Estimates, from a fitted model

# ML-estimated formation enthalpy [eV/atom]; ML-estimated average volume per atom [Å³]; ML-estimated hardness [gigapascals]
Pd2MnCo, -0.24 14.0 2.9
CsP3Cl11I, -0.92 30 0.79
Br2H4Mg6O8Zn, -2.23 12.0 3.2
H2Mo, 0.01 7.0 7.1
Co17La2, -0.05 13.6 4.6
CoTe3, -0.20 24 3.1
Ga4O3, -1.61 14.2 6.8
Al4FeY, -0.44 16.9 6.4
O12P6S, -2.08 14.1 4.3
Ti5Pb3, -0.27 19.9 3.1
As3Mg3O20Tb3V2, -2.69 12.7 6.9
Cu3Ga2, -0.11 13.5 5.9
Se5Y2, -1.53 24 2.3
ScI3, -1.40 38 1.0
orthorhombic CeFeSn (Pnma, orthorhombic), -0.50 23 4.4
Ba2NdO6Zn3, -2.58 15.1 6.3
Cl5KTe, -1.15 30 0.60
Br8Sn3Sr, -1.21 31 0.53
EuGe2, -0.62 23 2.3
Cr0.9Fe0.1, 0.07 12.0 6.7
Cs3I20, -0.48 47 0.36
Br2Nb, -1.05 26 1.7
B2Hf3, -0.66 14.7 16
F12In2Ni, -2.10 12.8 2.9
I6K2Sn, -0.97 42 0.58
Na2Nb3S6, -1.36 18.8 3.7
IrRu, -0.04 13.8 3.1
GaH2LiO5Si, -2.23 10.7 4.7
Li2Mg, -0.04 22 0.27
CaF8NaP, -3.34 13.5 1.7
Cu12Nd4Se13, -0.91 20 2.0
Br6CeFe3I3, -1.03 31 1.0